All values below are estimates from a machine-learned model of what the named method would give, not calculations or measurements. Some random noise has been added.

System: interstitial Ag next to interstitial O in 3C-SiC (F-43m); functional: ML-estimated HSE06; binding energy (positive if they attract) (between neutral defects): 2.19 eV.
ML-estimated HSE06 binding energy for neutral defects (positive means attraction) for a hydrogen–manganese defect pair (H_O–Mn_i) in monoclinic zirconium oxide: 2.87 eV.
For the E_bind (> 0 is attractive) for neutral defects for a nearest-neighbor Hf_Ca–Al_Ca pair in fluorite CaF₂, the ML-estimated HSE06 value is 0.27 eV.
In ML-estimated HSE06, the binding energy (positive if they attract) (between neutral defects) associated with a carbon–antimony defect pair (C_i–Sb_O) in alpha-Al2O3 is 3.94 eV.
In the case of interstitial Na next to interstitial Ni in zinc-blende GaSb (F-43m), the binding energy of the complex (neutral pair from neutral constituents, energy released on pairing) from ML-estimated HSE06 is 1.0 eV.
In the ML-estimated HSE06 description of Co on Si's site next to Zn on Zr's site in ZrSiO4 (I41/amd), the pair binding energy for neutral defects (positive if bound) is about 1.2 eV.
When the B-Co pair (B$_\text{i}$–Co$_\text{i}$) in zinc-blende ZnS is treated with ML-estimated HSE06, the association energy (positive if bound) for neutral defects is about 2.8 eV.
Evaluating the complex binding energy (neutral defects, isolated defects minus complex) for Br on N's site next to Ni on Ga's site in wurtzite GaN (P63mc) with ML-estimated HSE06 gives about 2.37 eV.
The entry for the complex formed by a Fe dopant on a Ge site and an O interstitial in rutile germanium(IV) oxide (P42/mnm) records the ML-estimated HSE06 binding energy (isolated defects minus complex) for neutral pair from neutral constituents as about 0.74 eV.
System: Br on As's site next to Cr on Ga's site in zinc-blende GaAs (F-43m); functional: ML-estimated HSE06; binding energy (positive if they attract) (between neutral defects): 0.6 eV.
The short answer is that the ML-estimated HSE06 binding energy (positive if they attract) (between neutral defects) for the complex formed by a gold interstitial defect and a tantalum interstitial defect in InP (indium phosphide) is 0.5 eV.
Q: What is the ML-estimated HSE06 pairing energy (energy cost of separating the pair) for neutral pair from neutral constituents for the palladium-nitrogen pair (Pd_Ti–N_O) in anatase TiO2? A: about 1.1 eV.
For the E$_{bind}$ for neutral pair from neutral constituents (isolated defects minus complex) of a pair made of Mn at an interstitial site and Ru substituting for Ce in ceria (CeO$_2$), ML-estimated HSE06 yields 3.53 eV.
With ML-estimated HSE06, the neutral-pair binding energy (positive when the pair is more stable than its separate neutral parts) for substitutional O on the Se site immediately neighbouring Ca substituting for Mo in 1L-MoSe2 is 1.1 eV.
When 1L-MoS2 containing Br occupying one S site and the F_S substitutional defect as nearest neighbours is treated with ML-estimated HSE06, the neutral complex binding energy is 0.9 eV.
Result for a Ge–As defect pair (GeZn–AsO) in wurtzite zinc oxide, ML-estimated HSE06 level, pair binding energy for neutral defects (energy released on pairing): 2.3 eV.
With ML-estimated HSE06, the binding energy of the complex (energy released on pairing) for neutral defects for Zn_i-Co_Cu in copper(I) oxide (Cu2O) (Pn-3m) is 1.48 eV.
The association energy for neutral pair from neutral constituents (positive means attraction) obtained with ML-estimated HSE06 for a P–C defect pair (P_Ti–C_O) in anatase (TiO₂) is 2.8 eV.
